A fitted model's guesses for materials that may not exist (not first-principles results).

[an ML model of a dielectric-dependent hybrid + spin-orbit coupling] junction between KTa0.25Nb0.75O3 and AgTaO3 on a (001) KTaO3 substrate (remark: this method failed a lab check): hole barrier from the first layer into the second = -0.49 eV
[an ML model of a dielectric-dependent hybrid + spin-orbit coupling] PbTiO3/Sr0.5Pb0.5TiO3 on BiAl0.75Sc0.25O3(001) (remark: this method failed a lab check): hole barrier from the first layer into the second = 0.01 eV
[an ML model of a dielectric-dependent hybrid + spin-orbit coupling] junction between β-Al0.25In0.25Ga1.5O3 and β-(In0.125Ga0.875)2O3 on a (−201) β-AlIn0.25Ga0.75O3 substrate (remark: this method failed a lab check): hole barrier from the first layer into the second = -0.03 eV
[an ML model of a dielectric-dependent hybrid + spin-orbit coupling] junction between LaAlO3 and PbGeO3 on a (001) LaScO3 substrate (remark: this method failed a lab check): hole barrier from the first layer into the second = -0.72 eV
[an ML model of a dielectric-dependent hybrid + spin-orbit coupling] junction between β-(Al0.75Ga0.25)2O3 and β-AlIn0.5Ga0.5O3 on a (001) β-Al1.5Ga0.5O3 substrate (remark: this method failed a lab check): hole barrier from the first layer into the second = -0.49 eV
[an ML model of a dielectric-dependent hybrid + spin-orbit coupling] junction between β-Al0.25In0.25Ga1.5O3 and β-Al0.5In0.5GaO3 on a (010) β-Al1.25In0.25Ga0.5O3 substrate (remark: this method failed a lab check): hole barrier from the first layer into the second = -0.21 eV
[an ML model of a dielectric-dependent hybrid + spin-orbit coupling] junction between SrTiO3 and AgNbO3 on a (001) KNbO3 substrate (remark: this method failed a lab check): hole barrier from the first layer into the second = -0.51 eV
[an ML model of a dielectric-dependent hybrid + spin-orbit coupling] junction between Sr0.5Pb0.5Ti0.25Ge0.75O3 and LaGaO3 on a (001) LaAl0.25Sc0.75O3 substrate (remark: this method failed a lab check): hole barrier from the first layer into the second = 0.78 eV
[an ML model of a dielectric-dependent hybrid + spin-orbit coupling] junction between BaZr0.75Ti0.25O3 and Ba0.5Pb0.5Hf0.75Sn0.25O3 on a (001) Ba0.5Pb0.5TiO3 substrate (remark: this method failed a lab check): hole barrier from the first layer into the second = -0.57 eV
[an ML model of a dielectric-dependent hybrid + spin-orbit coupling] LaScO3/Ba0.5Sr0.5TiO3 on NdScO3(001) (remark: this method failed a lab check): hole barrier from the first layer into the second = -0.38 eV
[an ML model of a dielectric-dependent hybrid + spin-orbit coupling] junction between β-Al0.25In0.5Ga1.25O3 and β-(Al0.375Ga0.625)2O3 on a (010) β-Al0.5In0.25Ga1.25O3 substrate (remark: this method failed a lab check): hole barrier from the first layer into the second = 0.11 eV
[an ML model of a dielectric-dependent hybrid + spin-orbit coupling] junction between SrZr0.25Sn0.75O3 and KTaO3 on a (001) LaScO3 substrate (remark: this method failed a lab check): hole barrier from the first layer into the second = -0.51 eV
[an ML model of a dielectric-dependent hybrid + spin-orbit coupling] junction between AgNbO3 and PbHfO3 on a (001) BaZr0.5Ti0.5O3 substrate (remark: this method failed a lab check): hole barrier from the first layer into the second = -0.01 eV
[an ML model of a dielectric-dependent hybrid + spin-orbit coupling] junction between PbTiO3 and Ba0.5Sr0.5Zr0.75Sn0.25O3 on a (001) PbZr0.25Hf0.75O3 substrate (remark: this method failed a lab check): hole barrier from the first layer into the second = 1.53 eV
[an ML model of a dielectric-dependent hybrid + spin-orbit coupling] junction between β-Al1.25In0.25Ga0.5O3 and β-(Al0.125Ga0.875)2O3 on a (001) β-Al1.5Ga0.5O3 substrate (remark: this method failed a lab check): hole barrier from the first layer into the second = -0.15 eV
[an ML model of a dielectric-dependent hybrid + spin-orbit coupling] junction between β-(Al0.625Ga0.375)2O3 and β-Al0.5In0.25Ga1.25O3 on a (−201) β-AlGaO3 substrate (remark: this method failed a lab check): hole barrier from the first layer into the second = -0.52 eV
[an ML model of a dielectric-dependent hybrid + spin-orbit coupling] junction between Ba0.5Pb0.5Hf0.25Ti0.75O3 and KTaO3 on a (001) Sr0.5Pb0.5Zr0.25Sn0.75O3 substrate (remark: this method failed a lab check): hole barrier from the first layer into the second = 0.52 eV
[an ML model of a dielectric-dependent hybrid + spin-orbit coupling] junction between β-AlIn0.25Ga0.75O3 and β-Al0.25In0.25Ga1.5O3 on a (001) β-Al0.5Ga1.5O3 substrate (remark: this method failed a lab check): hole barrier from the first layer into the second = -0.15 eV
[an ML model of a dielectric-dependent hybrid + spin-orbit coupling] junction between K0.5Ag0.5TaO3 and BiScO3 on a (001) CaZr0.25Hf0.75O3 substrate (remark: this method failed a lab check): hole barrier from the first layer into the second = -0.61 eV
[an ML model of a dielectric-dependent hybrid + spin-orbit coupling] junction between β-Al0.25In0.25Ga1.5O3 and β-Lu0.5In0.5GaO3 on a (001) β-Ga2O3 substrate (remark: this method failed a lab check): hole barrier from the first layer into the second = -0.34 eV
[an ML model of a dielectric-dependent hybrid + spin-orbit coupling] junction between PbTiO3 and NaNb0.75Sb0.25O3 on a (001) La0.5Y0.5Ga0.75In0.25O3 substrate (remark: this method failed a lab check): hole barrier from the first layer into the second = 1.45 eV
[an ML model of a dielectric-dependent hybrid + spin-orbit coupling] junction between YAlO3 and KNb0.5Sb0.5O3 on a (001) SrTiO3 substrate (remark: this method failed a lab check): hole barrier from the first layer into the second = 0.15 eV
[an ML model of a dielectric-dependent hybrid + spin-orbit coupling] junction between KTaO3 and KNb0.75Sb0.25O3 on a (001) SrSnO3 substrate (remark: this method failed a lab check): hole barrier from the first layer into the second = 0.02 eV
[an ML model of a dielectric-dependent hybrid + spin-orbit coupling] junction between β-Al0.5In0.5GaO3 and β-Al1.5In0.25Ga0.25O3 on a (−201) β-Sc2O3 substrate (remark: this method failed a lab check): hole barrier from the first layer into the second = 0.59 eV
[an ML model of a dielectric-dependent hybrid + spin-orbit coupling] β-Al0.75Ga1.25O3/β-Al1.5Ga0.5O3 on β-Al0.75Ga1.25O3(−201) (remark: this method failed a lab check): hole barrier from the first layer into the second = 0.27 eV
[an ML model of a dielectric-dependent hybrid + spin-orbit coupling] β-Al0.5In0.25Ga1.25O3/β-Al0.75Ga1.25O3 on β-Al0.25In0.25Ga1.5O3(001) (remark: this method failed a lab check): hole barrier from the first layer into the second = 0.10 eV
[an ML model of a dielectric-dependent hybrid + spin-orbit coupling] junction between β-(Al0.75In0.25)2O3 and β-(Al0.625Ga0.375)2O3 on a (−201) β-Ga2O3 substrate (remark: this method failed a lab check): hole barrier from the first layer into the second = 0.23 eV
[an ML model of a dielectric-dependent hybrid + spin-orbit coupling] junction between BaSn0.5Ti0.5O3 and YLuO3 on a (001) NdScO3 substrate (remark: this method failed a lab check): hole barrier from the first layer into the second = -0.70 eV
[an ML model of a dielectric-dependent hybrid + spin-orbit coupling] junction between β-Al0.75In0.25GaO3 and β-(Al0.375Ga0.625)2O3 on a (−201) β-Al1.25In0.5Ga0.25O3 substrate (remark: this method failed a lab check): hole barrier from the first layer into the second = 0.13 eV
[an ML model of a dielectric-dependent hybrid + spin-orbit coupling] β-AlGaO3/β-Al1.5In0.5O3 on β-Al1.5In0.5O3(−201) (remark: this method failed a lab check): hole barrier from the first layer into the second = -0.11 eV
[an ML model of a dielectric-dependent hybrid + spin-orbit coupling] SrSnO3/KTa0.75Nb0.25O3 on La0.5Bi0.5ScO3(001) (remark: this method failed a lab check): hole barrier from the first layer into the second = -0.56 eV
[an ML model of a dielectric-dependent hybrid + spin-orbit coupling] junction between BaZrO3 and PbSnO3 on a (001) Sr0.5Pb0.5Zr0.75Sn0.25O3 substrate (remark: this method failed a lab check): hole barrier from the first layer into the second = -0.83 eV